A fitted model's guesses for possibly hypothetical materials:

InP(110)/CuPN$_2$(110) stack / ML-r²SCAN+rVV10 (remark: this method failed a lab check) / work of separation per unit area: 1.1 J/m^2
(01$\bar{1}$1) La$_2$In surface in No. 164 / ML-r2SCAN / DFT-r2SCAN NH$_3$ adsorption energy: -0.9 eV